{"compound": "ordered BaZn0.5Cd0.5I4", "space_group": "Pnma, #62", "method": "ML-r2SCAN and r2SCAN+rVV10", "static dielectric constant": 9.4}
{"compound": "Sc6WO12", "space_group": "R-3, #148", "method": "ML-r2SCAN, with HSE06's ε∞", "static dielectric constant": 28.9}
{"compound": "Li2W2O7", "space_group": "Pnma, #62", "method": "ML-DFT (r2SCAN)", "static dielectric constant": 23.8}
{"compound": "Sr3Mn(SO4)2(OH)6·3H2O", "space_group": "P63/mmc", "method": "ML-r2SCAN+U and HSE06", "static dielectric constant": 7.3}
{"compound": "CrTaO4", "space_group": "Cmmm, #65", "method": "ML-PBEsol+U", "static dielectric constant": 38.3}
{"compound": "Cs2KTa(O2)4", "space_group": "I-42m, #121", "method": "ML-DFT (r2SCAN)", "static dielectric constant": 7.7}
{"compound": "Ni2Sb2O7", "space_group": "Fd-3m", "method": "ML-DFT (r2SCAN)", "static dielectric constant": 12.4}
{"compound": "Sr2NiMoO6", "space_group": "Fm-3m", "method": "ML-PBEsol+U", "static dielectric constant": 26.1}
{"compound": "CdSiTe3", "space_group": "P4_2/mnm, #136", "method": "ML-r2SCAN and r2SCAN+rVV10", "static dielectric constant": 10.0}
{"compound": "ScInAlN3", "space_group": "Cc, #9", "method": "ML-DFT (r2SCAN)", "static dielectric constant": 11.3}
{"compound": "Mg3MnMo4O16", "space_group": "P1, #1", "method": "ML-r2SCAN+U and HSE06", "static dielectric constant": 9.0}
{"compound": "Cd(BF4)2", "space_group": "C2/c", "method": "ML-r2SCAN and r2SCAN+rVV10", "static dielectric constant": 4.20}